Estimates for ideal, clean interfaces

When cubic Au(100) on top of cubic Ni(111) is calculated with ML-predicted r2SCAN+rVV10, the work of separation is 3.32 J/m².

We ran ML-predicted r2SCAN+rVV10 on hexagonal Mg(10-11) on top of cubic Al(111) and found that its work of separation is 1.52 J/m².

We ran ML-predicted r2SCAN+rVV10 on cubic LiTl(110) on top of tetragonal ZnGa2S4(100) (remark: this method failed a lab check: work of separation) and found that its work of separation is 0.94 J/m².

When hexagonal Zr5Al3C(10-10) on top of orthorhombic Sr2Ta2O7(010) is calculated with ML-predicted r2SCAN+rVV10 (remark: this method failed a lab check: work of separation), the work of separation is 1.1 J/m².

We ran ML-predicted r2SCAN+rVV10 on cubic CoSi2(110) on top of cubic LaRh2(110) and found that its work of separation is 3.8 J/m².

We ran ML-predicted r2SCAN+rVV10 on Pm-3m AuZn(110) on R-3m RbDyO2(10-14) (remark: this method failed a lab check: work of separation) and found that its work of separation is 0.89 J/m².

When P63/mmc Zr2InN(0001) on Pm-3m CuAu3(110) is calculated with ML-predicted r2SCAN+rVV10, the work of separation is 3.76 J/m².

When Pm-3m NbIr3(100) on F-43m GaAs(100) is calculated with ML-predicted r2SCAN+rVV10 (remark: this method failed a lab check: work of separation), the work of separation is 3.84 J/m².